Q: What does ML-r2SCAN+rVV10 shifted to the HSE06 gap give for NaSi₁₈GeBO₃₉ in P1̄?
A: The Abbe number is 59.

Q: What does ML-PBEsol+U give for Cu₅Fe₃V₆N₄O₃₃ in P1?
A: The largest longitudinal g is 38 mV m/N.

Q: What does ML-r2SCAN with HSE06 band edges give for the interface between HfGa₂ and silicon(110), with segregated Te (remark: this method failed a lab check)?
A: The hole barrier is 0.9 eV.

Task: estimate the ML-DFT (r2SCAN) result for ordered CuIn₀.₅Al₀.₅S₂ in I4̄.
Answer: transverse sound speed 2.8 km/s

Task: estimate the ML-DFT (r2SCAN) result for Ag₅Pd₇Mn₆ in P6̄2m.
Answer: density 9 g/cm³

Task: estimate the ML-DFT (r2SCAN) result for Mo₄V₃Nb in P4/mmm.
Answer: reflectance (550 nm) 59 %

Task: estimate the ML-DFT (r2SCAN) result for PtMgCuSe₄ in I4/mmm.
Answer: interband ε2 (1.5 eV) 9

Q: What does ML-DFT (r2SCAN) give for Pd₄Hf₃Si₄ in P6̄m2?
A: The interband ε2 (5 eV) is 9.